These calculated values have been blurred a little, so none is exact

approximate HSE06 gives a complex of Ga replacing a Hf atom and a Ti atom occupying a Hf site in HfZrO4 (space group Pc) (an ordered alloy) a transition level above valence band (-2/-3) of 5.43 eV.
approximate HSE06 gives Ca on Hf's site next to W on Hf's site in monoclinic HfO2 a 0/-1 ionization level above the VBM of 3.03 eV.